## Pr₂O₂Se (praseodymium oxyselenide) (I4/mmm, No. 139)
ML-r2SCAN+rVV10 results
Young's modulus: 97 GPa

## C₃Cr₄Ge₃Sc₃Zn₃ (Pbam, No. 55)
ML-r²SCAN results
highest plasma frequency: 2.18 eV

## GdIrPdZn (R3m, No. 160)
ML-r²SCAN results
states at the Fermi level: 0.390 per eV per atom

## CrP₃₂Zr₃₁ (Pm3̄m, No. 221)
ML-PBEsol results
size of the spin polarisation at Fermi level: 0.9 %